Surrogate-model predictions

We ran ML-predicted r²SCAN+rVV10 on I4/m Zr5Te4(110) on P4/mmm FePt(001) and found that its work of separation is 2.11 J/m².
When tetragonal FePd(001) on a tetragonal CdZnTe2(001) [zincblende (100)] substrate is calculated with ML-predicted r²SCAN+rVV10 (remark: this method failed a lab check: work of separation), the work of separation is 1.83 J/m².